Predictions of a model fitted to DFT for materials that may not exist (not calculations).

With ML-r²SCAN+rVV10, we obtain for Ca1 Se3 Y2 (space group Cmcm) a formation energy of -2.10 eV/atom.

With ML-r²SCAN, we obtain for a crystalline TaTi electrode on a-HfO₂, interfacial oxygen 2 nm⁻² (remark: a learned potential made the glass) a unrelaxed work of separation of 3.74 J/m².

Calculations on a stack with a mixed oxide of cesium (75%) and tantalum (25%) between amorphous SiO₂ and amorphous HfO₂ with ML-r²SCAN (remark: a learned potential made the glass; this method failed a lab check; the HfO2 is largely crystalline) yield a threshold shift of -1.679 V.

Calculations on Si–P–Zr–O glass (20.6 at.% Si, 6.5 at.% P, 5.2 at.% Zr and 67.7 at.% O) with ML-r²SCAN+rVV10 (remark: a learned potential made the glass) yield a formation energy of -2.93 eV/atom.

Calculations on Hf–Nb–O glass (26.2 at.% Hf, 6.1 at.% Nb and 67.7 at.% O) with ML-r²SCAN with HSE06's shift (remark: a learned potential made the glass; this method failed a lab check) yield a predicted Tauc gap of 4.39 eV.

Calculations on the a-Ti₀.₉Nb₀.₁O₁.₂₅N₀.₅₃/InGaAs₂ heterojunction with ML-r²SCAN with hybrid band edges (remark: a learned potential made the glass; this method failed a lab check) yield an electron barrier of 1.04 eV.

Calculations on C2 Os1 U4 (space group C2) with ML-r²SCAN yield a plasma frequency of 1.37 eV.

Calculations on the (01-15) Hg3 In2 K2 surface (space group R-3m) with ML-r²SCAN+rVV10 yield a work function of 2.96 eV.

With ML-r²SCAN+rVV10, we obtain for C2/m NbTe2(20-1) on P-6m2 TaN(10-10), fit 3 (remark: this method failed a lab check) a work of separation of 0.42 J/m².

With ML-r²SCAN+rVV10 with HSE06 band edges, we obtain for an O substitutional on Se (OSe) in Bi2 Mg1 Se4 (space group R-3m) (growth conditions most conducive to defect formation) (remark: further charges may be stable) a formation energy with Fermi level in mid gap of 1.49 eV.

Calculations on Ba1 N1 Na1 (space group Cmcm) with ML-r²SCAN, quasi-harmonic to first order yield a mean linear thermal expansion at 300 K by r2SCAN of 26.4 10⁻⁶/K.

Calculations on the F_O–O_F double antisite in F6 Ir20 O4 P1 Pt20 Se12 (space group P-1) (charge: 0) with ML-r²SCAN+rVV10 yield an energy to exchange two nearby atoms of 0.79 eV.

Calculations on Ag3 Na2 O6 Re1 (space group C2/m) with ML-HSE06 (remark: without LO-TO splitting) yield a highest zone-center phonon of 795 cm-1.

Calculations on the V₂O₅(001) (shcherbinaite structure)–Fe(110) interface with ML-r²SCAN+rVV10 with HSE06 band edges yield an electron barrier of 0.44 eV.

With ML-r²SCAN+rVV10 with HSE06 band edges, we obtain for the BaF₂(110) (fluorite structure)–TiAl(101) interface an electron barrier of 2.37 eV.

With ML-r²SCAN and r²SCAN+rVV10, we obtain for Y2Sn2Ge14Bi14Te35Se5 (space group C222) an electronic permittivity of 22.1.

With ML-r²SCAN+rVV10, we obtain for Zn–Sn–Al–O glass (31.4 at.% Zn, 7.2 at.% Sn, 6.3 at.% Al and 55.2 at.% O) (remark: a learned potential made the glass) a formation energy of -1.85 eV/atom.

Calculations on the (310) surface of Zn2Ge5N8 (space group Cmc21) with ML-r²SCAN yield an ionization potential of 5.47 eV.

With ML-r²SCAN+rVV10 with HSE06 band edges, we obtain for a cubic Sc₃InN(110) contact to cubic Ca₃SnO(100) (remark: this method failed a lab check) an electron barrier of 0.53 eV.

With ML-HSE06, we obtain for the (100) Ge1 Zn1 surface (space group Pbca) (from the bulk band edges) an ionization potential of 4.77 eV.

Calculations on a neutral S vacancy (VS) in Al2 Mg2 S1 Se4 (space group P3m1) (S-rich) with ML-r²SCAN+rVV10 yield a formation energy of 3.53 eV.

With ML-r²SCAN, we obtain for Ga1 H1 O2 (space group R3m) a formation energy of -1.70 eV/atom.

With ML-r²SCAN+rVV10, we obtain for the RuO₂(110)/monolayer WSi₂N₄ contact a unrelaxed work of separation of 0.41 J/m².

With ML-r²SCAN+rVV10, we obtain for Nb1 Rb1 Se2 (space group P1) a formation energy of -1.17 eV/atom.